Estimates from a network trained on simulations (not calculations):

crystal	symmetry	functional	remark	result
trigonal CsKCd₂Sb₂	No. 164	ML-r²SCAN+rVV10	-	effective mass of electrons 0.08 m₀
CsCl-type LiTl(100) on orthorhombic Te₂SO₇(110)	-	ML-r²SCAN+rVV10 with HSE06 band edges	this method failed a lab check	ΦBn 1.8 eV